Machine-learning estimates, not calculations

θ-Al2O3, Ga_Al substitution next to a Zn atom occupying an Al site; ML-estimated HSE06; binding energy (positive if they attract) (between neutral defects) -0.01 eV
HfO2 (Pca21), Li occupying one Hf site immediately neighbouring the Cr interstitial; ML-estimated HSE06; binding energy of the complex formed via Li_Hf(-3) + Cr_i(+3) → Li_Hf–Cr_i(0) 3.47 eV